In place of calculations or measurements, all entries below give a machine-learned model's estimate of what the named method would yield. Some random noise has been added.

We consider the CuZn(110)-on-Mg-ended KMgF3(001) (cubic perovskite structure) interface carrying 1.4e15 atoms/cm² of F (remark: this method failed a lab check: a work of adhesion's change between two substrates), for which the ML-r2SCAN+rVV10 work of separation is about 0.5 J/m2.
With ML-r2SCAN+rVV10, the work of separation for the Fe(110)/B-ended TiB2(0001) (aluminium diboride structure) stack with H at a dose of 1.4e15 cm^-2 between the layers (remark: this method has passed no lab check, and failed one on pairs that react) is 3.6 J/m².
This section concerns the nearest-neighbour configuration of a single La atom replacing Ga and the Au_i defect in β-Ga2O3, whose pair dissociation energy (energy needed to split the neutral pair into isolated neutral defects) in ML-HSE06 is 0.3 eV.
Method: ML-HSE06; property: binding energy (drop in energy from two distant neutral defects to one neutral pair); structure: the Zr interstitial immediately neighbouring the Ge-on-N substitution in Si2N2O (Cmc21); value: about 4.6 eV.
Density functional theory with ML-r2SCAN puts the interfacial dopant segregation energy for the amorphous Si0.7Ge0.3O2/Si(001) interface with interstitial W (remark: an idealized interface; a learned potential made the glass) at about -1.4 eV.
ML-HSE06 complex binding energy (sum of the two neutral formation energies minus that of the neutral pair) for Ti at an interstitial site with interstitial Ta as its nearest neighbour in La2O3: about 0.1 eV.
Method: ML-HSE06; property: trap binding energy (last interstitial only, all species neutral, positive if trapped); structure: the H interstitial bound to the dopant-decorated vacancy B3V in germanium; value: about 2.9 eV.
With exchange and correlation described by ML-HSE06, the binding energy for the nearest-neighbour pair of the Ca-on-B substitution and one C atom in an interstitial position in zinc-blende BAs (remark: all defects neutral) is 2.0 eV.
In the case of Sr-ended cubic perovskite-type SrVO3(001) coated with CuPd(110), with an amount of S equivalent to 0.83 ML at the boundary (remark: this method has passed no lab check, and failed one on pairs that react), the relaxed work of separation (cost per unit area of detaching the film, with the impurity on the more favourable face) from ML-r2SCAN+rVV10 is about 1.1 J/m².
The ML-HSE06 complex binding energy (sum of the two neutral formation energies minus that of the neutral pair) for an added Mn atom on top of the layer immediately neighbouring F on the S sublattice in monolayer MoS2 is 2.26 eV.
The ML-HSE06 prediction for the defect binding energy (pair and separate parts all uncharged, positive means bound) of one Sb atom in place of a host Ga atom as a nearest neighbour of P on the As sublattice in zinc-blende GaAs is about 0.3 eV.
The ML-HSE06 result for the binding energy (energy released when two neutral defects form a neutral pair) of the V_Mo defect immediately neighbouring the Mo_i defect in MoS2 (P63/mmc) is 7.0 eV.
Question: For the Zn-on-Si substitution at the Si(001) face beneath a layer of Nb3Rh (remark: an idealized interface), what is the dopant segregation energy (best interface site relative to the semiconductor interior, negative if the interface is preferred) in ML-r2SCAN? Answer: -1.86 eV.
We report the ML-HSE06 neutral-pair binding energy for the first-neighbour pair formed by the Te_S substitutional defect and the Zr interstitial in bulk 2H-WS2 as about 0.2 eV.
Evaluating the pair dissociation energy (energy needed to split the neutral pair into isolated neutral defects) for the nearest-neighbour pair of an extra C atom between lattice sites and a substitutional Fe atom in germanium with ML-HSE06 gives 2.3 eV.
The value we adopt for the ML-r2SCAN segregation energy (negative when the best interface site is more stable than a site inside the semiconductor) of Ga occupying one Si site in the interfacial region of ScRu/Si(001) (remark: an idealized interface) is -0.69 eV.
Entry for the nearest-neighbour configuration of an extra Na atom between lattice sites and S on the Se sublattice in bulk 2H-WSe2: ML-HSE06 complex binding energy (sum of the two neutral formation energies minus that of the neutral pair) = 0.7 eV.
